Machine-learning estimates, not calculations

hafnia [Pca2<sub>1</sub>, orthorhombic], vanadium in an interstitial position neighboring Na on the Hf site / ML-hybrid DFT (HSE06) (remark: shallow levels aren't counted) / (0/−) CTL above the VBM: 3.39 eV
zinc selenide, Ta<sub>Zn</sub>–O<sub>Se</sub> / estimated hybrid DFT (HSE06) (remark: shallow levels aren't counted) / (+/0) CTL above the VBM: 2.17 eV
silicon, Na<sub>i</sub>–N<sub>Si</sub> / ML-hybrid DFT (HSE06) (remark: shallow levels aren't counted) / (+/0) CTL above the VBM: 0.07 eV
4H-SiC [P63mc], interstitial C next to interstitial Fe / ML-estimated hybrid DFT (HSE06) (remark: shallow levels aren't counted) / (+/0) CTL above the VBM: 1.77 eV
θ-aluminum oxide [C2/m, monoclinic], Fe<sub>Al</sub>–Be<sub>Al</sub> / ML-predicted hybrid DFT (HSE06) (remark: shallow levels aren't counted) / (+/0) CTL above the VBM: 0.7 eV
disilicon dinitride oxide [Cmc2<sub>1</sub>, orthorhombic], V<sub>O</sub>–Y<sub>Si</sub> / surrogate hybrid DFT (HSE06) (remark: shallow levels aren't counted) / (+/−) CTL above the VBM: 2.73 eV
bixbyite In2O3 [Ia-3], B on In's site next to Si on O's site / surrogate hybrid DFT (HSE06) (remark: shallow levels aren't counted) / (2+/0) CTL above the VBM: 2.45 eV
germanium, C<sub>i</sub>–Si<sub>Ge</sub> / estimated hybrid DFT (HSE06) (remark: shallow levels aren't counted) / (+/0) CTL above the VBM: 0.04 eV
wurtzite AlN [P63mc], Fe on Al's site next to a vacancy of N / surrogate hybrid DFT (HSE06) (remark: shallow levels aren't counted) / (+/0) CTL above the VBM: 2.17 eV
C-type scandia, S<sub>O</sub>–In<sub>Sc</sub> / surrogate hybrid DFT (HSE06) (remark: shallow levels aren't counted) / (2+/0) CTL above the VBM: 1.87 eV
zircon-type hafnium silicate, Ti<sub>Hf</sub>–Ag<sub>Si</sub> / surrogate hybrid DFT (HSE06) (remark: shallow levels aren't counted) / (2−/3−) CTL above the VBM: 2.81 eV
β-gallium(III) oxide, N<sub>O</sub>–C<sub>O</sub> / estimated hybrid DFT (HSE06) (remark: shallow levels aren't counted) / (4+/3+) CTL above the VBM: 0.95 eV
gallium antimonide, Na<sub>i</sub>–Li<sub>i</sub> / ML-hybrid DFT (HSE06) (remark: shallow levels aren't counted) / (2+/0) CTL above the VBM: 0.63 eV
HZO [Pc, monoclinic], V<sub>O</sub>–Re<sub>Hf</sub>, ordered alloy structure / ML-hybrid DFT (HSE06) (remark: shallow levels aren't counted) / (+/0) CTL above the VBM: 3.7 eV
monoclinic zirconium dioxide, N<sub>i</sub>–Cu<sub>Zr</sub> / ML-predicted hybrid DFT (HSE06) (remark: shallow levels aren't counted) / (−/2−) CTL above the VBM: 2.99 eV
β-silicon nitride, N<sub>i</sub>–Li<sub>i</sub> / ML-estimated hybrid DFT (HSE06) (remark: shallow levels aren't counted) / (2+/+) CTL above the VBM: 0.51 eV
low quartz (silica), Na<sub>i</sub>–V<sub>Si</sub> / ML-hybrid DFT (HSE06) (remark: shallow levels aren't counted) / (2−/3−) CTL above the VBM: 4.96 eV
IGZO [P2/m, monoclinic], H<sub>i</sub>–S<sub>O</sub>, ordered alloy structure / ML-estimated hybrid DFT (HSE06) (remark: shallow levels aren't counted) / (5+/3+) CTL above the VBM: 0.27 eV
cubic yttria [Ia-3, cubic], F<sub>i</sub>–Cl<sub>O</sub> / surrogate hybrid DFT (HSE06) (remark: shallow levels aren't counted) / (−/2−) CTL above the VBM: 5.57 eV
gallium nitride, Na<sub>i</sub>–C<sub>Ga</sub> / ML-estimated hybrid DFT (HSE06) (remark: shallow levels aren't counted) / (2+/0) CTL above the VBM: 2.82 eV
wurtzite beryllium oxide, Cl<sub>O</sub>–C<sub>O</sub> / ML-predicted hybrid DFT (HSE06) (remark: shallow levels aren't counted) / (−/3−) CTL above the VBM: 9.43 eV
hexagonal La2O3 [P-3m1], Ga on La's site next to interstitial H / surrogate hybrid DFT (HSE06) (remark: shallow levels aren't counted) / (+/−) CTL above the VBM: 3.38 eV
c-boron nitride, V<sub>N</sub>–Na<sub>B</sub> / ML-hybrid DFT (HSE06) (remark: shallow levels aren't counted) / (+/0) CTL above the VBM: 1.52 eV
CuAu-I ordered InGaAs2 [P-4m2], B on Ga's site next to interstitial F, an ordered alloy / estimated hybrid DFT (HSE06) (remark: shallow levels aren't counted) / (0/−) CTL above the VBM: 0.24 eV
rutile germania, Mn<sub>i</sub>–I<sub>O</sub> / estimated hybrid DFT (HSE06) (remark: shallow levels aren't counted) / (5+/4+) CTL above the VBM: 0.15 eV
gallium phosphide, vanadium in an interstitial position neighboring N on the P site / ML-hybrid DFT (HSE06) (remark: shallow levels aren't counted) / (0/−) CTL above the VBM: 2.1 eV
2H-molybdenum disulphide [P6<sub>3</sub>/mmc, hexagonal], Lu<sub>Mo</sub>–Ag<sub>Mo</sub> / surrogate hybrid DFT (HSE06) (remark: shallow levels aren't counted) / (−/2−) CTL above the VBM: 0.76 eV
tetragonal rutile tin dioxide, Sc<sub>Sn</sub>–Na<sub>Sn</sub> / ML-predicted hybrid DFT (HSE06) (remark: shallow levels aren't counted) / (−/2−) CTL above the VBM: 1.62 eV
zinc-blende InP [F-43m], C on P's site next to Fe on In's site / ML-hybrid DFT (HSE06) (remark: shallow levels aren't counted) / (0/−) CTL above the VBM: 0.18 eV
wurtzite ZnO [P63mc], As on Zn's site next to Li on Zn's site / ML-hybrid DFT (HSE06) (remark: shallow levels aren't counted) / (+/0) CTL above the VBM: 1.91 eV
zinc-blende SiGe, Si<sub>i</sub>–Al<sub>Ge</sub>, ordered alloy structure / ML-estimated hybrid DFT (HSE06) (remark: shallow levels aren't counted) / (+/−) CTL above the VBM: 0.96 eV
zircon-type ZrSiO<sub>4</sub>, Sc<sub>Zr</sub>–Al<sub>Zr</sub> / ML-predicted hybrid DFT (HSE06) (remark: shallow levels aren't counted) / (+/0) CTL above the VBM: 0.29 eV